ML estimates:

[ML-r2SCAN shifted to the HSE06 gap] UHfO5 (C2/c): limiting efficiency of a 0.5-micrometre-thick solar cell based on the direct absorption spectrum = 0.3 %
[ML-r2SCAN meta-GGA] triclinic AgPdF6 (P-1), T = 300 K: anharmonic phonon linewidth as a percentage of phonon frequency (weighted by heat capacity) = 4.18
[ML-r2SCAN meta-GGA] orthorhombic monocalcium gallate (Pna21): stiffness matrix element C13 = 58 GPa
[ML-r2SCAN meta-GGA] tetragonal Ba2Au7Ge (P-4m2): R at λ = 550 nm = 54.9 %
[ML-r2SCAN meta-GGA] trigonal Y3Al4B6 (P-3m1): average sound velocity = 5.32 km/s
[ML-r2SCAN meta-GGA] tetragonal Nb4Pd4Si7 (I4/mmm): stiffness matrix element C66 = 103.5 GPa
[ML-r2SCAN+rVV10] rhombohedral InSbTa2 (R3m): Debye temperature = 234 K
[ML-r2SCAN meta-GGA] MoNi3Zn2 (P4/mmm): bulk modulus = 196 GPa
[ML-r2SCAN meta-GGA] hexagonal Pr3WO6Br3 (P63/m): electron mass m* in the basal (ab) plane = 10.8 m0
[ML-r2SCAN+rVV10] monoclinic RbHoP2O7 (P21/c): stiffness matrix element C11 = 77 GPa
[ML-r2SCAN meta-GGA] orthorhombic Y5Sn8Ge3Pd4 (Cmcm): interband imaginary permittivity ε″ at 1.25 eV = 32.0
[ML-r2SCAN meta-GGA] tetragonal Zn4In (I4/mmm): R at λ = 550 nm = 86.3 %
[ML-r2SCAN meta-GGA] tetragonal Fe3RhTe (I-4m2): absorptance averaged over the solar spectrum in the opaque limit = 42.0 %
[ML-r2SCAN meta-GGA] orthorhombic TaLa4 (Imma): ε″(633 nm) = 25.2
[ML-r2SCAN+U and HSE06] BaVSi3O9 (Cc): (e_31,f²/ε)_max = 0.74 GPa
[ML-r2SCAN+rVV10] monoclinic AgLaMoO7 (Pm): lowest energy among non-FM spin configurations, referenced to FM = -9 meV per magnetic atom